Compound, Symmetry, Functional, Result
Cd6 Nd2 Se9, P-31m, ML-DFT (r2SCAN), splitting of the top two valence bands 0.004 eV
K4YbZnCu2Cl12, P4/n, ML-r²SCAN+rVV10, spin-orbit-corrected cohesive energy E_coh 3.37 eV per atom